These calculated values have been blurred a little, so none is exact

α-Al2O3 (space group R-3c), Cl on O's site next to interstitial O by approximate HSE06 (remark: Cl_O–O_i(+5) can rearrange into a lower defect; Cl_O–O_i(+5) has rearranged away from the named sites; Cl_O–O_i(+5) may not be converged) -> E_C − ε(+5/+2) 8.37 eV
HfZrO4 (space group Pc), 1NN complex of substitutional F on the O site with the V_O defect, an ordered alloy by approximate HSE06 -> +3/+2 thermodynamic level below the CBM 1.93 eV
2H-MoS2 (space group P63/mmc), P_S-Se_S pair by approximate HSE06 (remark: P_S–Se_S(-1) has its parts in two layers) -> binding energy (positive if they attract) (Fermi level at the valence band's top) 0.06 eV
HfSiO4 (space group I41/amd), P on the Si sublattice directly beside a single Y atom replacing Hf by approximate HSE06 -> transition level above valence band (0/-2) 5.96 eV